These calculated values have been blurred a little, so none is exact

When a complex of La on the Hf site and Si replacing a Hf atom in monoclinic HfO2 [P21/c] is calculated with approximate HSE06, the association energy for La_Hf(-1) + Si_Hf(0) → La_Hf–Si_Hf(-1) is 0.74 eV.